Estimated by a model fitted to DFT

compound & symmetry & system & functional & remark & result \\
\hline
diamond cubic Si & Fd-3m & interstitial Be next to interstitial N & ML-predicted HSE06 hybrid DFT & shallow levels aren't counted & (+/-) level relative to the valence band maximum 1.03 eV \\
beta-trisilicon tetranitride & - & Ca incorporated on the Si sublattice next to C incorporated on the N sublattice & surrogate HSE06 hybrid DFT & shallow levels aren't counted & (-/2-) level relative to the valence band maximum 3.09 eV \\